1. La₇Rh₂Te₂ [Cm, no. 8]: ML-r2SCAN meta-GGA shear modulus 17 GPa
2. cadmium (0001)/lanthanum indate (100) stack: ML-r²SCAN+rVV10 (remark: this method failed a lab check) work of separation 0.8 J/m²
3. (100) LaP surface [Fm-3m, no. 225]: ML-RPBE adsorption energy of C by RPBE 3.7 eV
4. magnesium (0001)/tin dioxide (100) stack: ML-r²SCAN+rVV10 with HSE06 band edges electron barrier -0.7 eV